Surrogate-model predictions

[ML-r²SCAN+rVV10] tetragonal InGaP2(100) [zincblende (110)]/orthorhombic Sb2Se3(101): interfacial work of separation = 0.66 J/m²
[ML-r²SCAN+rVV10] hexagonal Mg(10-10)/orthorhombic SrCaGe(001) (remark: this method failed a lab check: work of separation): interfacial work of separation = 0.94 J/m²
[ML-r²SCAN+rVV10] rhombohedral Sb(0001)/antifluorite K2Te(111) (remark: this method failed a lab check: work of separation): interfacial work of separation = 0.2 J/m²
[ML-r²SCAN+rVV10] rhombohedral Sb2Te2Se(0001)/cubic SrCl2(111): interfacial work of separation = 0.18 J/m²
[ML-r²SCAN+rVV10] β-Mo2N(001)/rhombohedral IrF3(10-11) (remark: this method failed a lab check: work of separation): interfacial work of separation = 3.09 J/m²
[ML-r²SCAN+rVV10] hexagonal Cd(0001)/hexagonal Ru(0001): interfacial work of separation = 2.73 J/m²
[ML-r²SCAN+rVV10] orthorhombic GeAsSe(001)/trigonal CaSb2O6(10-12): interfacial work of separation = 0.36 J/m²
[ML-r²SCAN+rVV10] cubic Cu3Au(100)/tetragonal SrMoO4(001) (remark: this method failed a lab check: work of separation): interfacial work of separation = 0.89 J/m²